MgIn(100) slab [Fd-3m, No. 227] by ML-r²SCAN → work function 3.92 eV
Ca<sub>4</sub>PbS<sub>5</sub>(105) slab [Immm, No. 71], from the bulk band edges by ML-HSE06 → IP 4.83 eV
Hf<sub>9</sub>Sc<sub>2</sub>Zn<sub>24</sub>Ga [P-4, No. 81] by ML-r²SCAN → Drude plasma frequency 2.74 eV
CuC<sub>3</sub>NH<sub>4</sub>I homobilayer by ML-r²SCAN+rVV10 (remark: this method failed a lab check) → work of separation W<sub>sep</sub> 0.224 J/m²
Ga<sub>2</sub>Mg<sub>2</sub>Ce [I4/mmm, No. 139] by ML-r²SCAN → shear modulus 42.9 GPa
Hg2CdTe2Se [Cmc21], interstitial Na by an ML model of the study of a defect (r²SCAN+rVV10, against HSE06's band edges) (remark: further charges may be stable) → defect formation enthalpy at mid-gap E<sub>F</sub> under the growth conditions most favourable to the defect 0.15 eV
Y<sub>2</sub>InNi<sub>10</sub>As<sub>4</sub>P [P-4m2, No. 115] by ML-PBEsol → shear modulus 55 GPa
Zn<sub>2</sub>SnSiP<sub>4</sub> [I-4, No. 82], Sn antisite on the Zn site by ML-HSE06 (remark: further charges may be stable) → charge-state transition level (0/+1) referenced to the VBM 1.66 eV
Na2Se3 [Aea2] by ML-r²SCAN → ε<sub>elec</sub> from r2SCAN 6.45
Os (0001) deposited on ScPO<sub>4</sub> (100) by ML-r²SCAN+rVV10 with HSE06 band edges → Schottky barrier Φ<sub>n</sub> 2.40 eV
Mg<sub>2</sub>Ta<sub>6</sub>Re<sub>3</sub>IrPt<sub>12</sub> [P-1, No. 2] by ML-r²SCAN → bulk modulus K 264 GPa
selenium in silver at 750 K by ML-r²SCAN → Gibbs energy of GB segregation -0.31 eV
ZrAuBr6 [P-31c] by ML-r²SCAN+D3 → predicted E<sub>gap</sub> 0.26 eV
rubidium dichloroiodide [R-3m, No. 166] by ML-r²SCAN and r²SCAN+rVV10 → static dielectric constant κ 7.3
Pm-3m LaB6(111) on P4/nmm Bi2OS2(001) by ML-r²SCAN+rVV10 (remark: this method failed a lab check) → W<sub>sep</sub> 0.63 J/m²
Ba<sub>9</sub>Li<sub>3</sub>La<sub>2</sub>Ce<sub>2</sub>O<sub>10</sub> [Cm, No. 8] by ML-r²SCAN → bulk modulus K 35.7 GPa
MgIn–CdS (000-1) interface by ML-r²SCAN → interface energy E<sub>int</sub> -0.87 J/m²
zirconium monocarbide(110) slab [Fm-3m, No. 225] by ML-RPBE → RPBE adsorption energy of H -0.86 eV
β-AlGaO<sub>3</sub>–β-Al<sub>0.25</sub>In<sub>0.5</sub>Ga<sub>1.25</sub>O<sub>3</sub> heterointerface, (001) orientation, at the in-plane lattice constant of β-Ga<sub>2</sub>O<sub>3</sub> by an ML model of a dielectric-dependent hybrid + spin-orbit coupling (remark: this method failed a lab check) → valence-band offset (first layer minus the second layer) -0.30 eV
NaSrCaF<sub>5</sub> [P2<sub>1</sub>2<sub>1</sub>2<sub>1</sub>, No. 19] by ML-r²SCAN, averaged at 300 K, over all directions → direction-averaged hole mass 16.5 m0
In0.8125Ga0.1875As/In0.8125Ga0.1875As0.4375P0.5625 on InP(110) by ML-HSE06 + spin-orbit coupling (remark: this method failed a lab check) → valence-band offset (first layer minus the second layer) 0.33 eV
PbCrIO6 [P312] by ML-r²SCAN → static dielectric constant κ 17.2
Na<sub>2</sub>AlIO<sub>6</sub> [I4<sub>1</sub>/amd, No. 141] by ML-r²SCAN → average linear thermal expansion coefficient at 300 K 13.8 10⁻⁶/K
Ba2ZnS3 [Pnma], at 300 K by ML-r²SCAN+rVV10 → isotopically pure lattice thermal conductivity 2.19 W/(m K)